Estimates for ideal, clean interfaces

* orthorhombic Ta$_5$B$_6$(010) grown on tetragonal Ti$_5$Si$_4$(001): ML-r2SCAN+rVV10 ideal work of separation 4.6 J/m^2
* cubic ScAl$_3$(110) grown on cubic HfO$_2$(110): ML-r2SCAN+rVV10 (remark: this method failed a lab check: work of separation) ideal work of separation 1.7 J/m^2
* tetragonal Ti$_4$O$_5$(100) grown on body-centered cubic Mo(110): ML-r2SCAN+rVV10 ideal work of separation 3.5 J/m^2
* F-43m LiZnP(110) on Pmmn CrSBr(001): ML-r2SCAN+rVV10 ideal work of separation 0.2 J/m^2
* cubic RuAl(100) grown on orthorhombic SiSe$_2$(010): ML-r2SCAN+rVV10 (remark: this method failed a lab check: work of separation) ideal work of separation 3.7 J/m^2
* tetragonal Ti$_4$O$_5$(100) grown on hexagonal WB$_2$(0001): ML-r2SCAN+rVV10 ideal work of separation 3.7 J/m^2
* face-centered cubic Au(100) grown on tetragonal KN$_3$(001): ML-r2SCAN+rVV10 (remark: this method failed a lab check: work of separation) ideal work of separation 0.4 J/m^2
* β-silicon nitride-structured Si$_3$N$_4$(0001) covered by Fe(110): ML-r2SCAN+rVV10 (remark: this method failed its lab check) ideal work of separation 3 J/m^2
* α-Li$_3$N(10$\bar{1}$0) grown on orthorhombic ZnAs(100): ML-r2SCAN+rVV10 ideal work of separation 0.7 J/m^2
* rock-salt ThGe(100) grown on orthorhombic SiSe$_2$(010): ML-r2SCAN+rVV10 (remark: this method failed a lab check: work of separation) ideal work of separation 0.5 J/m^2
* tetragonal WO$_3$(001) grown on cubic Rb$_2$TeCl$_6$(100): ML-r2SCAN+rVV10 ideal work of separation 0.2 J/m^2
* LaGaO$_3$(010) covered by Cd(0001): ML-r2SCAN+rVV10 (remark: this method failed a lab check: a work of adhesion's change between two substrates) ideal work of separation 1.3 J/m^2